Calculated results with some random noise added

Formula	Symmetry	Case	Functional	Remark	Result
rhombohedral AlLaO3	#167	Hf–F complex (HfAl–FO)	approximate hybrid DFT (HSE06)	-	binding energy (neutral pair from neutral constituents, positive means attraction) -1.09 eV
ZrHfO4	#7	Mg–Mg complex (MgHf–MgHf), alloy in an ordered configuration	approximate hybrid DFT (HSE06)	the host may rearrange around Mg_Hf–Mg_Hf(-2)	binding energy ((Mg_Hf-Mg_Hf)[−2] from Mg_Hf[−1] + Mg_Hf[−1], positive means attraction) 1.54 eV
zinc-blende GaP	-	Zn–S complex (ZnGa–SP)	approximate hybrid DFT (HSE06)	-	binding energy (Fermi energy at mid-gap, positive means attraction) 0.37 eV
monoclinic HfO2	#14	F–Nb complex (F_i–Nb_Hf)	approximate hybrid DFT (HSE06)	Nb_Hf–F_i can rearrange into a lower defect; F_i(+1) can rearrange into a lower defect; F_i can rearrange into a lower defect	binding energy (Fermi level at the host's own trapped hole's level, positive means attraction) -0.21 eV
B1 MgO	-	Sc–Na complex (ScMg–NaMg)	approximate hybrid DFT (HSE06)	-	binding energy ((Na_Mg-Sc_Mg)[0] from Na_Mg[−1] + Sc_Mg[+1], positive means attraction) 0.45 eV
bixbyite In2O3	Ia-3	Mg on In's site next to Si on In's site	approximate hybrid DFT (HSE06)	-	binding energy ((Mg_In-Si_In)[+1] from Mg_In[0] + Si_In[+1], positive means attraction) 0.55 eV
cubic Y2O3	-	Si–Ca complex (SiY–CaY)	approximate hybrid DFT (HSE06)	-	binding energy ((Ca_Y-Si_Y)[0] from Ca_Y[−1] + Si_Y[+1], positive means attraction) 0.89 eV
α-Al2O3	R-3c	C on O's site next to interstitial H	approximate hybrid DFT (HSE06)	-	binding energy ((C_O-H_i)[+3] from C_O[+2] + H_i[+1], positive means attraction) 0.14 eV
Si-I	-	Zn–Ga complex (ZnSi–GaSi)	approximate hybrid DFT (HSE06)	-	binding energy ((Ga_Si-Zn_Si)[0] from Ga_Si[−1] + Zn_Si[+1], positive means attraction) 1.06 eV
fluorite CaF2	-	Y–Y complex (YCa–YCa)	approximate hybrid DFT (HSE06)	the host may rearrange around Y_Ca–Y_Ca(-1); the host may rearrange around Y_Ca(-1)	binding energy ((Y_Ca-Y_Ca)[−1] from Y_Ca[−1] + Y_Ca[0], positive means attraction) 1.15 eV
CuAu-I ordered GaInAs2	-	vacancy–Sn complex (VAs–SnIn), alloy in an ordered configuration	approximate hybrid DFT (HSE06)	-	binding energy ((Sn_In-V_As)[+2] from Sn_In[+1] + V_As[+1], positive means attraction) -0.27 eV
wurtzite AlN	-	Si–Ca complex (SiAl–CaAl)	approximate hybrid DFT (HSE06)	-	binding energy (neutral pair from neutral constituents, positive means attraction) 5.45 eV